Machine-learning estimates, not calculations

Crystal  Symmetry  Case  Theory  Remark  Result
monoclinic InGaZnO4 (IGZO)  #10  (Ga(O)–Ti(Ga)) defect complex, ordered arrangement of the alloy atoms  estimated HSE06  shallow levels aren't counted  transition level above valence band (+2/+1) 1.89 eV
α-quartz silicon dioxide  -  (Sr(Si)–F(i)) defect complex  ML-predicted HSE06  shallow levels aren't counted  transition level above valence band (-2/-3) 4.39 eV
wurtzite aluminum nitride  #186  substitutional tin impurity at the aluminum site next to vanadium at an interstitial site  estimated HSE06  shallow levels aren't counted  transition level above valence band (+4/+3) 1.05 eV
4H-silicon carbide  -  (Cd(C)–Be(i)) defect complex  ML-HSE06  shallow levels aren't counted  transition level above valence band (+2/+1) 0.4 eV
α-quartz germania  -  (Mg(Ge)–Zn(Ge)) defect complex  ML-estimated HSE06  shallow levels aren't counted  transition level above valence band (0/-1) 2.35 eV
zincblende Si0.5Ge0.5  -  (O(Ge)–K(i)) defect complex, ordered arrangement of the alloy atoms  ML-predicted HSE06  shallow levels aren't counted  transition level above valence band (+1/0) 0.64 eV
cubic C (carbon)  #227  (As(C)–Cl(C)) defect complex  surrogate HSE06  shallow levels aren't counted  transition level above valence band (+3/+2) 0.95 eV
wurtzite GaN  P63mc  Be on Ga's site next to interstitial N  ML-predicted HSE06  shallow levels aren't counted  transition level above valence band (+2/+1) 0.87 eV
baddeleyite-type hafnia  -  (Cd(Hf)–Ta(Hf)) defect complex  ML-HSE06  shallow levels aren't counted  transition level above valence band (+1/0) 0.87 eV
rutile titania  #136  (Ca(Ti)–N(O)) defect complex  estimated HSE06  shallow levels aren't counted  transition level above valence band (+3/+2) 1.6 eV
beta-gallium(III) oxide  -  (Li(Ga)–Fe(i)) defect complex  estimated HSE06  shallow levels aren't counted  transition level above valence band (+2/+1) 0.72 eV
c-silicon  -  (Vac(Si)–Na(i)) defect complex  surrogate HSE06  shallow levels aren't counted  transition level above valence band (-1/-2) 1 eV
α-stannous oxide  #129  (K(Sn)–Li(Sn)) defect complex  ML-HSE06  shallow levels aren't counted  transition level above valence band (0/-1) 0.17 eV